film of NdOCl (001) [P4/nmm] on InSe (0001) [P-6m2]; ML-r²SCAN+rVV10 (remark: this method failed a lab check); ideal work of separation (W_sep): 0.2 J/m²
film of Na₄OI₂ (001) [I4/mmm] on Ni₃Se₂ (10-11) [R32]; ML-r²SCAN+rVV10 (remark: this method failed a lab check); ideal work of separation (W_sep): 0.4 J/m²
film of ScAlO₃ (100) [Pnma] on MgPdF₆ (01-12) [R-3]; ML-r²SCAN+rVV10 (remark: this method failed a lab check); ideal work of separation (W_sep): 1.1 J/m²
film of TaO₂ (100) [P4₂/mnm] on CaS (100) [Fm-3m]; ML-r²SCAN+rVV10 (remark: this method failed a lab check); ideal work of separation (W_sep): 0.7 J/m²
film of Cu₂CdGeSe₄ (001) [I-42m] on InF₃ (10-14) [R-3c]; ML-r²SCAN+rVV10 (remark: this method failed a lab check); ideal work of separation (W_sep): 0.6 J/m²
film of Ar (100) [Fm-3m] on GeO₂ (100) [P4₂/mnm]; ML-r²SCAN+rVV10 (remark: this method failed a lab check); ideal work of separation (W_sep): 0.1 J/m²
film of SrSe (100) [Fm-3m] on CaF₂ (110) [Fm-3m]; ML-r²SCAN+rVV10 (remark: this method failed a lab check); ideal work of separation (W_sep): 0.6 J/m²
Pbca PdSe2(001) on I4/mcm Co2B(101); ML-r²SCAN+rVV10 (remark: this method failed a lab check); ideal work of separation (W_sep): 1.9 J/m²
Fd-3m Bi2Ir2O7(100) on P42/nmc ZrO2(100); ML-r²SCAN+rVV10 (remark: this method failed a lab check); ideal work of separation (W_sep): 1.6 J/m²
film of BaO (100) [Fm-3m] on Se (10-10) [P3₁21]; ML-r²SCAN+rVV10 (remark: this method failed a lab check); ideal work of separation (W_sep): 0.6 J/m²
film of Ge₂ON₂ (100) [Cmc2₁] on HgF₂ (100) [Fm-3m]; ML-r²SCAN+rVV10 (remark: this method failed a lab check); ideal work of separation (W_sep): 2.8 J/m²
Fd-3m MgIn2S4(100) on P2/c YTaO4(001); ML-r²SCAN+rVV10 (remark: this method failed a lab check); ideal work of separation (W_sep): 0.9 J/m²
P63mc GaN(10-10) on Pnma Ca3SiO(001); ML-r²SCAN+rVV10 (remark: this method failed a lab check); ideal work of separation (W_sep): 1.6 J/m²
film of NiSi (001) [Pnma] on HfO₂ (110) [Fm-3m]; ML-r²SCAN+rVV10 (remark: this method failed a lab check); ideal work of separation (W_sep): 2.0 J/m²
film of NdGa₂ (10-11) [P6/mmm] on LiH (100) [Fm-3m]; ML-r²SCAN+rVV10 (remark: this method failed a lab check); ideal work of separation (W_sep): 0.6 J/m²
film of FeNi (001) [P4/mmm] on Si (111) [Fd-3m]; ML-r²SCAN+rVV10 (remark: this method failed a lab check); ideal work of separation (W_sep): 3.8 J/m²
film of NbP (103) [I4₁md] on SrRuO₃ (101) [Pnma]; ML-r²SCAN+rVV10 (remark: this method failed a lab check); ideal work of separation (W_sep): 2.3 J/m²
film of Cu₂MgSiSe₄ (110) [Pmn2₁] on CaNb₂O₄ (010) [Pbcm]; ML-r²SCAN+rVV10 (remark: this method failed a lab check); ideal work of separation (W_sep): 0.7 J/m²
film of KLaO₂ (10-14) [R-3m] on Pd₂₀Te₇ (11-20) [R-3]; ML-r²SCAN+rVV10 (remark: this method failed a lab check); ideal work of separation (W_sep): 1.1 J/m²
film of CaGa₂As₂ (10-14) [R-3m] on SrZrN₂ (10-14) [R-3m]; ML-r²SCAN+rVV10 (remark: this method failed a lab check); ideal work of separation (W_sep): 1.0 J/m²
film of Ti₂AlN (0001) [P6₃/mmc] on Ca₃VN₃ (100) [Cmcm], lattice match 2; ML-r²SCAN+rVV10 (remark: this method failed a lab check); ideal work of separation (W_sep): 1.9 J/m²
film of TaC (100) [Fm-3m] on LiPd (10-10) [P-6m2]; ML-r²SCAN+rVV10 (remark: this method failed a lab check); ideal work of separation (W_sep): 2.5 J/m²
film of TaB₂ (0001) [P6/mmm] on ZrSi (010) [Cmcm]; ML-r²SCAN+rVV10 (remark: this method failed a lab check); ideal work of separation (W_sep): 4.2 J/m²
film of Au (100) [Fm-3m] on BP (110) [F-43m]; ML-r²SCAN+rVV10 (remark: this method failed a lab check); ideal work of separation (W_sep): 1.9 J/m²
film of Ba₃MgNb₂O₉ (0001) [P-3m1] on GaAs (110) [F-43m]; ML-r²SCAN+rVV10 (remark: this method failed a lab check); ideal work of separation (W_sep): 0.5 J/m²
film of InAs (110) [F-43m] on Cu₂HgSiS₄ (010) [Pmn2₁]; ML-r²SCAN+rVV10 (remark: this method failed a lab check); ideal work of separation (W_sep): 0.4 J/m²
film of NdRhO₃ (011) [Pnma] on ZnFe₂O₄ (100) [Fd-3m]; ML-r²SCAN+rVV10 (remark: this method failed a lab check); ideal work of separation (W_sep): 3.1 J/m²
film of CuAlSe₂ (110) [I-42d] on CuAlSe₂ (101) [I-42d], lattice match 2; ML-r²SCAN+rVV10 (remark: this method failed a lab check); ideal work of separation (W_sep): 0.7 J/m²
film of Ni₃Sn₄ (001) [C2/m] on ZnO (10-10) [P6₃mc]; ML-r²SCAN+rVV10 (remark: this method failed a lab check); ideal work of separation (W_sep): 1.4 J/m²
film of Mg₂Si (110) [Fm-3m] on InP (110) [F-43m]; ML-r²SCAN+rVV10 (remark: this method failed a lab check); ideal work of separation (W_sep): 1.6 J/m²
film of Li (100) [Im-3m] on LiNbO₂ (0001) [P6₃/mmc]; ML-r²SCAN+rVV10 (remark: this method failed a lab check); ideal work of separation (W_sep): 1.0 J/m²
film of BaNbO₃ (100) [Pm-3m] on GaP (110) [F-43m]; ML-r²SCAN+rVV10 (remark: this method failed a lab check); ideal work of separation (W_sep): 1.0 J/m²